Rough figures, taken from calculations and perturbed at random

Calculations on a complex of Mg substituting for Al and the Zr-on-Al substitution at nearest-neighbour separation in sapphire (Al2O3) with approximate HSE06 yield a pair binding energy (Mg_Al(-1) + Zr_Al(+1) → Mg_Al–Zr_Al(0)) of 0.52 eV.
Calculations on migration of interstitial Ta in ZnO [P63mc] (wurtzite, charge +5) with approximate HSE06 (remark: In r2SCAN a form with the displaced host atom further from the guest, or the host further rearranged, lies up to 0.8 eV below the lowest compact form) yield a migration barrier (within the (0 0 1) plane) of 1.06 eV.
Calculations on interstitial C in diamond cubic Si with approximate HSE06 yield a ε(0/-1) above the valence band maximum of 0.97 eV.
With approximate HSE06, we obtain for Ti replacing a Mg atom next to the O vacancy in B1 MgO a binding energy, neutral complex from neutral partners of 0.55 eV.